Surrogate-model predictions for real and hypothetical materials.

At the ML-r²SCAN level, Ag₂CdSiS₄ in Pc, No. 7 shows a largest longitudinal e of 0.4 C/m².

According to ML-r²SCAN, mercury(II) hydroxide fluoride in P2₁2₁2₁, No. 19 has a largest longitudinal e of 0.0 C/m².